Rough figures, taken from calculations and perturbed at random.

Using approximate r2SCAN+rVV10 with HSE06 band edges, we find that the barrier height for holes going from the bottom layer to the top layer for the Mo0.75W0.25Se2/HfNCl vdW heterojunction (remark: this method failed a lab check: barrier for holes) is about -1.9 eV.
For the InSe/MoO3 vdW heterojunction (remark: unreliable, as it has next to no gap; this method failed a lab check: barrier for holes), the barrier height for holes going from the bottom layer to the top layer at the approximate r2SCAN+rVV10 with HSE06 band edges level of theory is about -1.79 eV.
Approximate r2SCAN+rVV10 with HSE06 band edges puts the barrier height for holes going from the bottom layer to the top layer for the SnO/Mg(OH)2 vdW heterojunction (remark: this method failed a lab check: barrier for holes) at 0.33 eV.
Result for the In2Se3-tet/SnSe vdW heterojunction (remark: this method failed a lab check: barrier for holes), approximate r2SCAN+rVV10 with HSE06 band edges level, barrier height for holes going from the bottom layer to the top layer: 1.16 eV.
Within approximate r2SCAN+rVV10 with HSE06 band edges, the barrier height for holes going from the bottom layer to the top layer for the WSeTe/ZrSSe vdW heterojunction (remark: unreliable, as it has next to no gap; this method failed a lab check: barrier for holes) comes to about -1.27 eV.
The approximate r2SCAN+rVV10 with HSE06 band edges functional places the barrier height for holes going from the bottom layer to the top layer for the BiBrTe/ZrNBr vdW heterojunction (remark: this method failed a lab check: barrier for holes) at about -1.45 eV.
Our approximate r2SCAN+rVV10 with HSE06 band edges estimate of the barrier height for holes going from the bottom layer to the top layer for the BiOBr/In2Se3-oct vdW heterojunction (remark: this method failed a lab check: barrier for holes) is about 0.81 eV.
Note that the approximate r2SCAN+rVV10 with HSE06 band edges barrier height for holes going from the bottom layer to the top layer for the PtTe2/GaS vdW heterojunction (remark: this method failed a lab check: barrier for holes) is about -1.9 eV.
Our approximate r2SCAN+rVV10 with HSE06 band edges estimate of the barrier height for holes going from the bottom layer to the top layer for the Mo0.75W0.25Se2/SnS vdW heterojunction (remark: this method failed a lab check: barrier for holes) is 0.30 eV.
We consider the MoTeS/HfSeS vdW heterojunction (remark: this method failed a lab check: barrier for holes), for which the approximate r2SCAN+rVV10 with HSE06 band edges barrier height for holes going from the bottom layer to the top layer is 0.08 eV.
In this work, the barrier height for holes going from the bottom layer to the top layer for the CH/MoSi2N4 vdW heterojunction (remark: this method failed a lab check: barrier for holes) at the approximate r2SCAN+rVV10 with HSE06 band edges level is about -0.42 eV.
The table lists the approximate r2SCAN+rVV10 with HSE06 band edges barrier height for holes going from the bottom layer to the top layer for the CdPSe3/GeSe vdW heterojunction (remark: this method failed a lab check: barrier for holes) as 1.22 eV.
Note on the AlOCl/InOBr vdW heterojunction (remark: this method failed a lab check: barrier for holes): barrier height for holes going from the bottom layer to the top layer with approximate r2SCAN+rVV10 with HSE06 band edges is about 0.9 eV.
Approximate r2SCAN+rVV10 with HSE06 band edges | the HfSeS/MoSe2 vdW heterojunction (remark: this method failed a lab check: barrier for holes) | barrier height for holes going from the bottom layer to the top layer | about 0.25 eV
Our approximate r2SCAN+rVV10 with HSE06 band edges estimate of the barrier height for holes going from the bottom layer to the top layer for the MgPSe3/SnSe2 vdW heterojunction (remark: this method failed a lab check: barrier for holes) is about -0.50 eV.
